amorphous SiAlLaO<sub>x</sub>N<sub>y</sub> (Si:Al:La = 52:36:12, O:N = 78:22) by ML-DFT-r2SCAN (remark: a learned potential made the glass) => formation energy per atom -2.64 eV/atom